Estimated by a model fitted to DFT

{"compound": "Pm-3m RbCaF3(110) on Fm-3m LiI(110)", "method": "estimated r²SCAN+rVV10", "work of separation [J/m²]": 0.9}
{"compound": "tetragonal TaAs(103)/cubic ZrRu(100)", "method": "estimated r²SCAN+rVV10", "work of separation [J/m²]": 3.5}
{"compound": "tetragonal FePd(101)/cubic LiBr(100)", "method": "estimated r²SCAN+rVV10", "remark": "this method failed a lab check: work of separation", "work of separation [J/m²]": 0.5}
{"compound": "trigonal CaMg2N2(0001)/chalcopyrite MgGeAs2(100)", "method": "estimated r²SCAN+rVV10", "work of separation [J/m²]": 1}
{"compound": "orthorhombic SrSn(111)/rhombohedral Bi(0001)", "method": "estimated r²SCAN+rVV10", "work of separation [J/m²]": 0.6}
{"compound": "orthorhombic YGe3(010)/orthorhombic Sc2Te3(001)", "method": "estimated r²SCAN+rVV10", "remark": "this method failed a lab check: work of separation", "work of separation [J/m²]": 1.1}
{"compound": "cubic TiC(100)/cubic Ta3Al2C(100)", "method": "estimated r²SCAN+rVV10", "work of separation [J/m²]": 3.5}
{"compound": "Fm-3m Al(110) on P42/mnm TaO2(110)", "method": "estimated r²SCAN+rVV10", "work of separation [J/m²]": 1.6}